Rough figures, taken from calculations and perturbed at random.

Estimated metastable transition level above valence band (+6/+5) for Nb(Sn)–N(O) in rutile SnO2 (#136) (remark: N_O–Nb_Sn(+6) may not be converged; the host may rearrange around N_O–Nb_Sn(+6)) (approximate HSE): 1.00 eV.
The short answer is that the approximate r2SCAN+rVV10 with HSE06 band edges hole barrier from the lower sheet into the upper for 1L-WSeS/1L-MoS2 (remark: this method failed a lab check: barrier for holes) is about -0.61 eV.
Our approximate HSE estimate of the segregation energy (from the interior of Ge) for substitutional B on Ge or Si sites at the Ge/Si0.25Ge0.75(001) interface (sheet concentration of 1.59×10¹⁴ atoms/cm²) (remark: the alloy is an ordered stand-in) is about 0.00 eV.
Checked the approximate r2SCAN+rVV10 with HSE06 band edges valence offset (film less substrate) for Pnma BiF3 (101) on P63/mmc SrIn2P2 (0001) and got about -4.21 eV.
The approximate HSE value of the migration barrier (in all three dimensions) for diffusion of interstitial Si in cubic CdTe (#216, zinc-blende, q=+2) is 1.04 eV.
We report the approximate r²SCAN transition level above valence band (-2/-3) for V(Si)–Ti(Si) in 4H-SiC (remark: Ti_Si–v_Si can rearrange into a lower defect) as about 2.54 eV.
With the approximate r²SCAN functional, the partition energy (inside Si0.75Ge0.25 less inside Si) for Zn in place of Ge or Si at the interface of Si0.75Ge0.25 on Si(001) (1.69×10¹⁴ per cm²) (remark: the alloy is an ordered stand-in) works out to -0.2 eV.
With the approximate HSE functional, the transition level below conduction band (0/-1) for a vacancy of Ge next to interstitial H in α-quartz GeO2 (P3121) (remark: v_Ge–H_i can rearrange into a lower defect) works out to about 2.75 eV.
The approximate r2SCAN+rVV10 number for the unrelaxed work of separation of monolayer WSSe (S side down) on W(110) is about 1.63 J/m².
Approximate r2SCAN+rVV10 with HSE06 band edges valence offset (film less substrate) for Amm2 BaTiO3 (100) on Pm-3m CsPbCl3 (100): about -3.20 eV.
Note that the approximate HSE migration barrier (within the (0 0 1) plane) for diffusion of interstitial Br in hexagonal MoS2 (#194, bulk 2H, q=+1) (remark: The test that the top is a first-order saddle didn't settle) is about 0.23 eV.
For diffusion of interstitial O in hexagonal SiC (#186, 4H, q=-2), the migration barrier (within the (0 0 1) plane) expected from approximate r²SCAN is 3.2 eV.
Going by approximate PBE0, the binding energy (positive if they attract) (Ga_Hf(-1) + W_Hf(+2) → Ga_Hf–W_Hf(+1)) for W(Hf)–Ga(Hf) in monoclinic HfZrO4 (#7, ordered arrangement of the alloy atoms) (remark: a level of Ga_Hf–W_Hf may be missing) should be about 0.2 eV.
Approximate r2SCAN (VASP, relaxed, spin orbit: False) predicts the segregation energy from the bulk for In in a void of the film (site 1, with 4 Ti and 6 Si as neighbours) at a contact of amorphous Ti0.50Si0.50 on Si, sample 3 to be 0.4 eV.
With approximate r²SCAN, the migration barrier (along [0 0 1]) for diffusion of interstitial Zr in tetragonal SnO2 (#136, rutile, q=+4) is about 1.23 eV.
At the approximate HSE level, the transition level above valence band (0/-1) for In(Hf) in ferroelectric orthorhombic HfO2 is 0.61 eV.
Using approximate HSE, we find that the binding energy (positive if they attract) (between neutral defects) for F(i)–Zn(In) in bixbyite In2O3 (#206) (remark: Zn_In–F_i(0) can rearrange into a lower defect; the host may rearrange around Zn_In–F_i(0); Zn_In–F_i can rearrange into a lower defect; F_i can rearrange into a lower defect) is 1.1 eV.
